Compound, Space group, Method, E_f [eV/atom]
Sc4Zr5C4N5, P-3m1, ML-r2SCAN meta-GGA, -1.60
Ca3KAu2As2, Pm, ML-r2SCAN+rVV10, -0.94
Y2HfCo2, Immm, ML-r2SCAN meta-GGA, -0.08
Ru2GaSb, Pmc21, ML-r2SCAN meta-GGA, -0.15
Hf4RhSb, P4/mmm, ML-GGA-PBEsol, -0.48
CsCo(TeO4)2, C2/m, ML-r2SCAN+U, -1.18
Sc2Pd3Ga5, Cmc2_1, ML-r2SCAN meta-GGA, -0.72
Sc4Mg3Pt, P4/mmm, ML-r2SCAN meta-GGA, -0.37